Learned estimates of DFT results for materials that may not exist:

We ran ML-r2SCAN+rVV10 on Sc<sub>3</sub>Sn<sub>2</sub>Ge<sub>10</sub>As<sub>5</sub>Se<sub>3</sub> [#156] (temp. 300 K) and found that its percentage contribution of tunneling to thermal conductivity is 2.2.
When rhombohedral GaF<sub>3</sub> (temp. 300 K) is calculated with ML-r2SCAN meta-GGA, the percentage contribution of tunneling to thermal conductivity is 3.6.
We ran ML-r2SCAN meta-GGA on BaRaLi<sub>2</sub>B<sub>2</sub>O<sub>6</sub> [#62] (temp. 300 K) and found that its percentage contribution of tunneling to thermal conductivity is 32.4.
We ran ML-r2SCAN meta-GGA on LaAlO<sub>2</sub>Te [#11] (temp. 300 K) and found that its percentage contribution of tunneling to thermal conductivity is 3.0.
We ran ML-r2SCAN meta-GGA on LiInSiO4 [Pnma] (at 300 K) and found that its percentage contribution of tunneling to thermal conductivity is 11.8.
We ran ML-r2SCAN meta-GGA on Cu<sub>2</sub>Ge<sub>2</sub>PbF<sub>14</sub> [#2] (temp. 300 K) and found that its percentage contribution of tunneling to thermal conductivity is 33.8.
We ran ML-r2SCAN meta-GGA on Ba<sub>3</sub>Sm<sub>2</sub>Sc<sub>2</sub>Se<sub>2</sub>O<sub>9</sub> [#10] (temp. 300 K) and found that its percentage contribution of tunneling to thermal conductivity is 16.2.
We ran ML-r2SCAN+rVV10 on NaRaBi [#189] (temp. 300 K) and found that its percentage contribution of tunneling to thermal conductivity is 3.4.
We ran ML-r2SCAN+rVV10 on AgF [#12] (temp. 300 K) and found that its percentage contribution of tunneling to thermal conductivity is 15.1.
When MgZnGeO4 [Pmn21] (at 300 K) is calculated with ML-r2SCAN meta-GGA, the percentage contribution of tunneling to thermal conductivity is 2.2.
When GaAl7V24O72 [P-1] (at 300 K) is calculated with ML-r2SCAN meta-GGA, the percentage contribution of tunneling to thermal conductivity is 31.5.
When TbTh<sub>2</sub>Sc<sub>3</sub>O<sub>10</sub> [#60] (temp. 300 K) is calculated with ML-r2SCAN meta-GGA, the percentage contribution of tunneling to thermal conductivity is 20.2.
When MnVAsO6 [Pbcn] (at 300 K) is calculated with ML-r2SCAN+U, the percentage contribution of tunneling to thermal conductivity is 7.9.
We ran ML-r2SCAN+rVV10 on KLiTe [#62] (temp. 300 K) and found that its percentage contribution of tunneling to thermal conductivity is 4.8.
We ran ML-r2SCAN meta-GGA on wadeite-type K<sub>2</sub>TiSi<sub>3</sub>O<sub>9</sub> (temp. 300 K) and found that its percentage contribution of tunneling to thermal conductivity is 32.1.
We ran ML-r2SCAN+U on CuMg<sub>2</sub>(PO<sub>4</sub>)<sub>2</sub> [#2] (temp. 300 K) and found that its percentage contribution of tunneling to thermal conductivity is 2.7.
When MgFeP<sub>2</sub>O<sub>7</sub> [#2] (temp. 300 K) is calculated with ML-r2SCAN+U, the percentage contribution of tunneling to thermal conductivity is 8.5.
When MgGaF5 [C2/c] (at 300 K) is calculated with ML-r2SCAN meta-GGA, the percentage contribution of tunneling to thermal conductivity is 15.6.
When Sr<sub>3</sub>Mg<sub>4</sub>Sb<sub>3</sub>N<sub>7</sub> [#41] (temp. 300 K) is calculated with ML-r2SCAN meta-GGA, the percentage contribution of tunneling to thermal conductivity is 9.4.
When SrPO<sub>3</sub>Cl [#62] (temp. 300 K) is calculated with ML-r2SCAN meta-GGA, the percentage contribution of tunneling to thermal conductivity is 18.4.
We ran ML-r2SCAN meta-GGA on BaY<sub>2</sub>Si<sub>3</sub>O<sub>10</sub> [#11] (temp. 300 K) and found that its percentage contribution of tunneling to thermal conductivity is 12.8.
When MgBeSi<sub>4</sub>TeO<sub>12</sub> [#163] (temp. 300 K) is calculated with ML-r2SCAN+rVV10, the percentage contribution of tunneling to thermal conductivity is 9.5.
When La<sub>3</sub>Er<sub>3</sub>BiBO<sub>12</sub> [#148] (temp. 300 K) is calculated with ML-r2SCAN meta-GGA, the percentage contribution of tunneling to thermal conductivity is 29.3.
When Zn<sub>2</sub>GaSbO<sub>6</sub> [#146] (temp. 300 K) is calculated with ML-r2SCAN meta-GGA, the percentage contribution of tunneling to thermal conductivity is 6.7.